Machine-learning estimates, not calculations

| compound | space group | system | theory | result |
|---|---|---|---|---|
| beta-silicon nitride | - | vanadium in an interstitial position neighboring Ti at the Si position | estimated HSE06 hybrid DFT | E_b for neutral defects (isolated defects minus complex) 1.69 eV |
| aluminum arsenide | - | vacancy–Mg defect pair (V_Al–Mg_Al) | ML-estimated HSE06 hybrid DFT | E_b for Mg_Al[-1] + V_Al[-1] -> (Mg_Al-V_Al)[-2] (isolated defects minus complex) -0.07 eV |
| alpha-quartz silica | P3_221, #154 | C–N defect pair (C_i–N_O) | ML-predicted HSE06 hybrid DFT | E_b for N_O[-1] + C_i[-2] -> (N_O-C_i)[-3] (isolated defects minus complex) -1.06 eV |
| zinc-blende GaP | F-43m | Sb on Ga's site next to Si on Ga's site | ML-HSE06 hybrid DFT | E_b for Fermi energy at the conduction band edge (isolated defects minus complex) 0.19 eV |
| wurtzite AlN | P63mc | As on Al's site next to interstitial H | estimated HSE06 hybrid DFT | E_b for As_Al[+2] + H_i[+1] -> (As_Al-H_i)[+3] (isolated defects minus complex) -1.14 eV |
| 4H-silicon carbide | - | vanadium in an interstitial position neighboring Cu in an interstitial position | ML-HSE06 hybrid DFT | E_b for Fermi energy at the conduction band edge (isolated defects minus complex) 1.05 eV |
| alpha-alumina | R-3c, #167 | Se–Sb defect pair (Se_O–Sb_Al) | ML-predicted HSE06 hybrid DFT | E_b for Sb_Al[+2] + Se_O[0] -> (Sb_Al-Se_O)[+2] (isolated defects minus complex) 0.57 eV |
| 2H-molybdenum disulfide | P6_3/mmc, #194 | Ni–Ge defect pair (Ni_i–Ge_Mo) | ML-HSE06 hybrid DFT | E_b for Fermi energy at the valence band edge (isolated defects minus complex) 0.6 eV |
| c-indium oxide | - | W–Sr defect pair (W_In–Sr_In) | ML-predicted HSE06 hybrid DFT | E_b for neutral defects (isolated defects minus complex) 3.32 eV |
| monoclinic HfO2 | P21/c | F on O's site next to interstitial Cu | surrogate HSE06 hybrid DFT | E_b for F_O[-1] + Cu_i[-1] -> (F_O-Cu_i)[-2] (isolated defects minus complex) 1.06 eV |
| zinc oxide | - | Na–Ca defect pair (Na_Zn–Ca_Zn) | surrogate HSE06 hybrid DFT | E_b for neutral defects (isolated defects minus complex) 0.08 eV |
| rutile SnO2 | P42/mnm | Ca on Sn's site next to Ga on O's site | surrogate HSE06 hybrid DFT | E_b for Fermi energy at the valence band edge (isolated defects minus complex) 2.15 eV |
| gallium arsenide | - | vanadium in an interstitial position neighboring C at the As position | ML-predicted HSE06 hybrid DFT | E_b for C_As[-1] + vanadium_i[+2] -> (C_As-vanadium_i)[+1] (isolated defects minus complex) 0.86 eV |
| rhombohedral LaAlO3 | R-3c | Sr on La's site next to interstitial K | ML-estimated HSE06 hybrid DFT | E_b for Sr_La[-1] + K_i[+1] -> (Sr_La-K_i)[0] (isolated defects minus complex) 0.28 eV |
| magnesium oxide | - | Ti–La defect pair (Ti_Mg–La_Mg) | surrogate HSE06 hybrid DFT | E_b for La_Mg[+1] + Ti_Mg[0] + e⁻ -> (La_Mg-Ti_Mg)[0] (isolated defects minus complex) 0.46 eV |
| monoclinic zirconia | - | F–Mo defect pair (F_i–Mo_Zr) | ML-estimated HSE06 hybrid DFT | E_b for Fermi energy at the conduction band edge (isolated defects minus complex) -0.08 eV |
| wurtzite GaN | P63mc | interstitial Cl next to interstitial Ga | surrogate HSE06 hybrid DFT | E_b for Cl_i[-1] + Ga_i[+1] -> (Cl_i-Ga_i)[0] (isolated defects minus complex) 1.29 eV |
| sinoite (disilicon dinitride oxide) | - | Re–O defect pair (Re_Si–O_N) | ML-predicted HSE06 hybrid DFT | E_b for Fermi energy at the valence band edge (isolated defects minus complex) -1.97 eV |
| IGZO | P2/m, #10 | Sn–P defect pair (Sn_Ga–P_In), ordered arrangement of the alloy atoms | ML-estimated HSE06 hybrid DFT | E_b for P_In[+2] + Sn_Ga[+1] -> (P_In-Sn_Ga)[+3] (isolated defects minus complex) -0.47 eV |
| ZrSiO4 | I41/amd | Zn on Si's site next to interstitial F | ML-estimated HSE06 hybrid DFT | E_b for Fermi energy at the valence band edge (isolated defects minus complex) 0.55 eV |
| alpha-quartz GeO2 | P3121 | Si on Ge's site next to interstitial Co | ML-predicted HSE06 hybrid DFT | E_b for Fermi energy at mid-gap (isolated defects minus complex) -0.02 eV |
| BN | F-43m | Se on N's site next to Y on B's site | ML-estimated HSE06 hybrid DFT | E_b for Se_N[-1] + Y_B[0] -> (Se_N-Y_B)[-1] (isolated defects minus complex) 0.88 eV |
| beta-Ga2O3 | C2/m | Zn on Ga's site next to interstitial Fe | ML-estimated HSE06 hybrid DFT | E_b for Zn_Ga[-1] + Fe_i[+2] -> (Zn_Ga-Fe_i)[+1] (isolated defects minus complex) 1.25 eV |
| hexagonal lanthanum oxide | - | Ni–Zn defect pair (Ni_i–Zn_La) | estimated HSE06 hybrid DFT | E_b for Zn_La[-3] + Ni_i[0] -> (Zn_La-Ni_i)[-3] (isolated defects minus complex) 1.21 eV |